Surrogate-model predictions

surrogate HSE06 gives copper replacing a tungsten atom next to a nitrogen atom at an interstitial site in 2H-WS2 (P63/mmc) a binding energy (positive if they attract) (Cu_W(-1) + N_i(0) → Cu_W–N_i(-1)) of 1.38 eV.